Learned estimates of DFT results for possibly hypothetical materials

Task: estimate the ML-r2SCAN+rVV10 result for Pm-3m NiAl(110) on Pm-3m KTaO3(110).
Answer: interface dipole potential 1.04 eV

Q: What does ML-r2SCAN+rVV10 give for P63/mmc NiSb(10-10) on Pnma LaBO3(100)?
A: The interface dipole potential is 0.62 eV.

Task: estimate the ML-r2SCAN+rVV10 result for SnTe(110)/BiAlO3(11-20).
Answer: interface dipole potential 0.04 eV

Task: estimate the ML-r2SCAN+rVV10 result for TiPtSn(110)/PbTe(100).
Answer: interface dipole potential 0.40 eV

Task: estimate the ML-r2SCAN+rVV10 result for Ar(111)/CaIr2P2(0001).
Answer: interface dipole potential -0.33 eV

Task: estimate the ML-r2SCAN+rVV10 result for RbErS2(0001)/PbSe(110).
Answer: interface dipole potential -2.00 eV

Q: What does ML-r2SCAN+rVV10 give for RbMnF3(100)/Sb2S3(100)?
A: The interface dipole potential is 0.02 eV.

Task: estimate the ML-r2SCAN+rVV10 result for Fd-3m ZnAl2O4(100) on Ama2 Sr2GeSe4(010).
Answer: interface dipole potential 2.01 eV

Task: estimate the ML-r2SCAN+rVV10 result for MgRh2O4(100)/rhombohedral BaTiO3(11-20).
Answer: interface dipole potential 0.89 eV

Q: What does ML-r2SCAN+rVV10 give for InTe(111)/Sr3P2O8(0001)?
A: The interface dipole potential is 1.45 eV.

Task: estimate the ML-r2SCAN+rVV10 result for Y2BiO2(101)/Nb2O5(100).
Answer: interface dipole potential -2.40 eV

Task: estimate the ML-r2SCAN+rVV10 result for BiFeO3(11-20)/NaErS2(10-14).
Answer: interface dipole potential 0.36 eV

Task: estimate the ML-r2SCAN+rVV10 result for Ca3GeO(110)/InSe(0001) [P63/mmc].
Answer: interface dipole potential -1.78 eV

Task: estimate the ML-r2SCAN+rVV10 result for P-43m Cu3NbSe4(100) on Pmc21 ScAlN2(010) [wurtzite (10-10)], fit 2.
Answer: interface dipole potential 0.60 eV

Q: What does ML-r2SCAN+rVV10 give for Ba3SnO(100)/CdO(100)?
A: The interface dipole potential is -1.14 eV.

Q: What does ML-r2SCAN+rVV10 give for Hf(10-10)/CaZn2As2(10-11)?
A: The interface dipole potential is 0.63 eV.